Surrogate-model predictions

- RuGa$_{2}$(010) on top of Zn$_{2}$PN$_{3}$(100): ML-r2SCAN+rVV10 work of separation 1.6 J/m²
- PtSn(10$\bar{1}$1) on top of Ti$_{4}$O$_{5}$(100): ML-r2SCAN+rVV10 work of separation 2.9 J/m²
- P-3m1 Ti2O(0001) on F-43m TiCoSb(110): ML-r2SCAN+rVV10 (remark: this method failed a lab check: work of separation) work of separation 3.8 J/m²
- R-3m KLaS2(10-14) on I41/amd NbBO4(110): ML-r2SCAN+rVV10 work of separation 0.5 J/m²
- Mo$_{2}$C(111) on top of TaNi$_{2}$(001): ML-r2SCAN+rVV10 work of separation 4.6 J/m²
- ZrRh$_{3}$(100) on top of Cu$_{3}$Au(110): ML-r2SCAN+rVV10 work of separation 3.9 J/m²
- CuAl$_{2}$(110) on top of MgI$_{2}$(0001): ML-r2SCAN+rVV10 (remark: this method failed a lab check: work of separation) work of separation 0.3 J/m²
- Al(100) on top of RbYS$_{2}$(10$\bar{1}$4): ML-r2SCAN+rVV10 (remark: this method failed a lab check: work of separation) work of separation 0.4 J/m²
- LiZn(110) on top of BaPbO$_{3}$(121): ML-r2SCAN+rVV10 (remark: this method failed a lab check: work of separation) work of separation 3.4 J/m²
- HgIn(01$\bar{1}$2) on top of HfIr$_{3}$(111): ML-r2SCAN+rVV10 work of separation 2.8 J/m²
- Pt$_{2}$Si(101) on top of FeSe$_{2}$(010): ML-r2SCAN+rVV10 (remark: this method failed a lab check: work of separation) work of separation 1.4 J/m²
- InNbO$_{4}$(110) on top of Ag$_{2}$O$_{3}$(010): ML-r2SCAN+rVV10 work of separation 1.9 J/m²